Estimates, from a fitted model

# ML-estimated Young's modulus [GPa]; ML-estimated Debye temperature Θ_D [kelvins]
Cr2AlIr is 282 466
K4TiO4 is 39.0 303
ReRu3 is 514 505
Ti0.7W0.3C is 519 779
NdTa5Cu6O20 is 212 443
NOTiZr is 304 577
dicobalt trioxide is 295 619
V2Ru7 is 377 459